Estimated by a model fitted to DFT

crystal	theory	remark	result
Pnma Cr3C2(101) on I-42d ZnGeAs2(101)	surrogate r²SCAN+rVV10	this method failed a lab check: work of separation	separation work 2.26 J m⁻²
Ti-terminated Ti2GaC(0001) (211 MAX type) covered by Pb(001)	surrogate r²SCAN+rVV10	this method has passed no lab check, and failed one on pairs that react	ideal work of separation (W_sep) 2.59 J m⁻²
tetragonal CdZnTe2(001) [zincblende (100)]/hexagonal BN(0001) junction	surrogate r²SCAN+rVV10	-	separation work 0.25 J m⁻²
orthorhombic MoP2(111)/hexagonal Hf5Si3(10-11) junction	surrogate r²SCAN+rVV10	-	separation work 3.15 J m⁻²
cubic RhSi(110)/cubic BP(100) junction	surrogate r²SCAN+rVV10	this method failed a lab check: work of separation	separation work 2.7 J m⁻²
Fd-3m LiGa(111) on Pm-3m TaIr3(100)	surrogate r²SCAN+rVV10	-	separation work 3.77 J m⁻²
tetragonal Nb21S8(110)/tetragonal Ga2Te5(101) junction	surrogate r²SCAN+rVV10	this method failed a lab check: work of separation	separation work 3.01 J m⁻²
cubic LiZn(111)/cubic Pd(111) junction	surrogate r²SCAN+rVV10	-	separation work 2.96 J m⁻²
hexagonal RhTe(10-10)/hexagonal SrPd5(10-10) junction	surrogate r²SCAN+rVV10	-	separation work 2.12 J m⁻²
cubic Co2MnSi(111)/hexagonal Tl(10-11) junction	surrogate r²SCAN+rVV10	-	separation work 2.27 J m⁻²
cubic PrMg(110)/tetragonal TiAl(101) junction	surrogate r²SCAN+rVV10	-	separation work 2.23 J m⁻²
P6/mmm YB2(11-20) on I-42d AgGaS2(103)	surrogate r²SCAN+rVV10	this method failed a lab check: work of separation	separation work 2.45 J m⁻²
hexagonal MoN(11-20)/tetragonal Pd4S(100) junction	surrogate r²SCAN+rVV10	-	separation work 3.6 J m⁻²
hexagonal NbSe2(0001)/tetragonal TaBO4(110) junction	surrogate r²SCAN+rVV10	this method failed a lab check: work of separation	separation work 0.25 J m⁻²
Imma BaAg2(011) on Pm-3m NdZn(110)	surrogate r²SCAN+rVV10	-	separation work 1.36 J m⁻²
cubic ScSe(100)/monoclinic Pt3Si(11-1) junction	surrogate r²SCAN+rVV10	-	separation work 2.47 J m⁻²
Fm-3m NdSb(100) on Im-3m W(100)	surrogate r²SCAN+rVV10	-	separation work 3.02 J m⁻²
cubic CuS2(100)/tetragonal Y2BiO2(001) junction	surrogate r²SCAN+rVV10	-	separation work 2.99 J m⁻²
rhombohedral RbHoSe2(10-14)/triclinic In4Sn3O12(001) junction	surrogate r²SCAN+rVV10	-	separation work 1.25 J m⁻²
Pmmn Ag3Sn(100) on Fm-3m NbN(100)	surrogate r²SCAN+rVV10	-	separation work 1.44 J m⁻²
Pm-3m ZrRu(100) on Fm-3m ErAs(100)	surrogate r²SCAN+rVV10	-	separation work 2.84 J m⁻²
tetragonal Zr2Si(211)/cubic TiTc(100) junction	surrogate r²SCAN+rVV10	-	separation work 5.07 J m⁻²
cubic Ta3Al2C(100)/orthorhombic CdP2(010) junction	surrogate r²SCAN+rVV10	this method failed a lab check: work of separation	separation work 2.14 J m⁻²
cubic Ni(111)/tetragonal TmOI(001) junction	surrogate r²SCAN+rVV10	this method failed a lab check: work of separation	separation work 0.79 J m⁻²